Learned estimates of DFT results for real and hypothetical materials:

Crystal, Space group, Method, "Minimum principal-axis bare plasma energy ħω_p,min [eV]"
Zr3C2Te, R-3m, ML-r²SCAN, 2.21
ScNb2N2, P-3m1, ML-r²SCAN, 3.46
Ca2AlInGa6Ni9Ag3, P-4m2, ML-r²SCAN, 3.37
YFeRh4Ag2, P4/mmm, ML-r²SCAN, 3.29
ZnSn3SbP, P21/m, ML-r2SCAN+rVV10, 1.87
SrPd3Au9, C2/m, ML-r²SCAN, 4.27
Fe3Sn6Ir15Au5, Cmmm, ML-r²SCAN, 2.05
PdNi5Si2, Immm, ML-r²SCAN, 2.97
CaLa5Pt6, Cmmm, ML-r²SCAN, 4.75
La7Pd2Y2, Imm2, ML-r²SCAN, 1.58
CsGa4Fe2PdPt, Ima2, ML-r²SCAN, 1.52
Y6In2Cu3GeN3, P3m1, ML-r²SCAN, 0.86